{"formula": "a-Nb–Si–O (20.1 at.% Nb, 9.9 at.% Si and 70 at.% O)", "xc": "ML-r²SCAN with HSE06's shift", "remark": "a learned potential made the glass; this method failed a lab check", "predicted optical band gap (Tauc) [eV]": 4.4}
{"formula": "amorphous Si20Zr11Te46As23", "xc": "ML-r²SCAN with HSE06's shift", "remark": "a learned potential made the glass; this method failed a lab check", "predicted optical band gap (Tauc) [eV]": 1.0}
{"formula": "a-Si–P–Li–O (23.7 at.% Si, 6.8 at.% P, 3.4 at.% Li and 66.1 at.% O)", "xc": "ML-r²SCAN with HSE06's shift", "remark": "a learned potential made the glass; this method failed a lab check", "predicted optical band gap (Tauc) [eV]": 7.6}
{"formula": "a-Si–Ca–O–N (33.2 at.% Si, 5.9 at.% Ca, 38.4 at.% O and 22.6 at.% N)", "xc": "ML-r²SCAN with HSE06's shift", "remark": "a learned potential made the glass; this method failed a lab check", "predicted optical band gap (Tauc) [eV]": 5.4}
{"formula": "amorphous La53Co47 oxynitride with 28% N", "xc": "ML-r²SCAN with HSE06's shift", "remark": "a learned potential made the glass; this method failed a lab check", "predicted optical band gap (Tauc) [eV]": 3.2}
{"formula": "a-TiTeSe (atomic ratio Ti:Te:Se = 14:23:63)", "xc": "ML-r²SCAN with HSE06's shift", "remark": "a learned potential made the glass; this method failed a lab check", "predicted optical band gap (Tauc) [eV]": 1.0}
{"formula": "amorphous In63Sn26Mg6Zn5 oxide", "xc": "ML-r²SCAN with HSE06's shift", "remark": "a learned potential made the glass; this method failed a lab check", "predicted optical band gap (Tauc) [eV]": 2.1}
{"formula": "a-Ta–Nb–Si–O (21.7 at.% Ta, 4.9 at.% Nb, 2.3 at.% Si and 71.1 at.% O)", "xc": "ML-r²SCAN with HSE06's shift", "remark": "a learned potential made the glass; this method failed a lab check", "predicted optical band gap (Tauc) [eV]": 4.5}